Surrogate-model predictions:

Crystal  Method  Remark  Work of separation [J/m²]
trigonal MgI2(0001) covered by TaN(10-10) (P-62m)  ML-r²SCAN+rVV10  this method failed a lab check  0.63
tetragonal Ba3SiO5(112) covered by hexagonal SrAgP(10-10)  ML-r²SCAN+rVV10  this method failed a lab check  0.84
Fm-3m HoS(100) on Pm-3m PbTiO3(100), fit 2  ML-r²SCAN+rVV10  this method failed a lab check  2.20
cubic ZrOS(110) covered by hexagonal BN(0001)  ML-r²SCAN+rVV10  this method failed a lab check  0.36
Fm-3m BaS(100) on Pm-3m NbRh3(111), fit 2  ML-r²SCAN+rVV10  this method failed a lab check  1.56
hexagonal BN(0001) covered by cubic Si(100)  ML-r²SCAN+rVV10  this method failed a lab check  0.31
cubic CaF2(110) covered by rhombohedral Bi3Se4(0001)  ML-r²SCAN+rVV10  this method failed a lab check  0.24
F-43m GaP(110) on P-3m1 BaMg2Bi2(0001)  ML-r²SCAN+rVV10  this method failed a lab check  0.65
zinc-blende ZnTe(110) covered by TaN(11-20) (P-62m)  ML-r²SCAN+rVV10  this method failed a lab check  0.43
cubic SrTiO3(110) covered by rock-salt LiF(100)  ML-r²SCAN+rVV10  this method failed a lab check  0.51
cubic LiI(100) covered by tetragonal MoSi2(001)  ML-r²SCAN+rVV10  this method failed a lab check  0.42
monoclinic Pt6Si5(001) covered by bcc Mo(110)  ML-r²SCAN+rVV10  this method failed a lab check  4.45
tetragonal NbO2(100) covered by cubic CsF(110)  ML-r²SCAN+rVV10  this method failed a lab check  0.75
orthorhombic Zr2Se(110) covered by tetragonal MoSi2(001), lattice match 3  ML-r²SCAN+rVV10  this method failed a lab check  3.64
PbFCl-type LaSF(001) covered by trigonal BeF2(10-10), lattice match 2  ML-r²SCAN+rVV10  this method failed a lab check  1.05
cubic GaAs(100) covered by ε-GaSe(0001)  ML-r²SCAN+rVV10  this method failed a lab check  0.30